Machine-learning estimates, not calculations

Formula; Method; Remark; Work of separation [J/m²]
P63/mmc Ti2InN(0001) on Pnma BaSi2O5(100); surrogate r2SCAN+rVV10; this method failed a lab check: work of separation; 0.38
F-43m GaAs(110) on P-3m1 Ba3MgNb2O9(11-20); surrogate r2SCAN+rVV10; -; 1.03
PdCoO2 (01-12)/BaNiF6 (11-20); surrogate r2SCAN+rVV10; this method failed a lab check: work of separation; 1.36
perovskite CaSnO3 (001)/ThO2 (110); surrogate r2SCAN+rVV10; -; 1.48
LaMg (100)/BaZnF4 (010); surrogate r2SCAN+rVV10; this method failed a lab check: work of separation; 0.61
Zr2InN (0001)/CoGa3 (111); surrogate r2SCAN+rVV10; -; 3.65
Mo (100)/CoSn2 (110); surrogate r2SCAN+rVV10; -; 3.77
Ta (110)/anatase-structured TiO2 (001) interface; surrogate r2SCAN+rVV10; this method failed a lab check: a work of adhesion's change between two substrates; 2.7
TbHg (100)/SrHBr (001); surrogate r2SCAN+rVV10; this method failed a lab check: work of separation; 0.55
TaS2 (0001)/CuGaO2 (11-20); surrogate r2SCAN+rVV10; this method failed a lab check: work of separation; 0.66
Fe3Al2Si4 (001)/Pt2Ge3 (100); surrogate r2SCAN+rVV10; -; 3.48
InTe (110)/KPrS2 (10-14); surrogate r2SCAN+rVV10; this method failed a lab check: work of separation; 0.48
Li2PdO2 (011)/Ge (111); surrogate r2SCAN+rVV10; -; 0.58
YB12 (111)/YMg (100); surrogate r2SCAN+rVV10; -; 4.32
Co2MnSn (100)/Au (111); surrogate r2SCAN+rVV10; -; 3.12
TiIr3 (110)/TlBr (100); surrogate r2SCAN+rVV10; this method failed a lab check: work of separation; 1.06